Rough figures, taken from calculations and perturbed at random

approximate r2SCAN run on ZnS [F-43m], Ga_i(+3), zinc-blende finished: migration barrier (in all three dimensions) = 2.44 eV
approximate HSE06 run on AlAs, Mo(i)(0), zinc-blende (remark: At the highest saddle the closed shell isn't the lowest electronic state; If the spin changes on the way, to 4 unpaired electrons, the barrier in r2SCAN could be as low as 2.25 eV; If the spin changes on the way, to 4 unpaired electrons, the barrier in HSE06 could be as low as 2.22 eV; If the spin changes on the way, to 2 unpaired electrons, the barrier in r2SCAN in the smaller cell could be as low as 2.72 eV) finished: migration barrier (in all three dimensions) = 3.46 eV
approximate HSE06 run on YOF, interstitial C atom [-2], rhombohedral (remark: At the highest saddle the closed shell isn't the lowest electronic state) finished: migration barrier (within the (0 0 1) plane) = 2.73 eV
approximate HSE06 run on bulk 2H-WS2, K on interstitial sites, q = +1 (remark: r2SCAN's barrier changed by -0.36 eV from the smaller supercell to the larger, so it may not be converged in the cell's size) finished: energy barrier for diffusion (excluding formation) (within the (0 0 1) plane) = 1.69 eV